tetragonal Zn4Pd4Mn in I4/mmm by ML-DFT (r2SCAN) → bulk modulus B0 145 GPa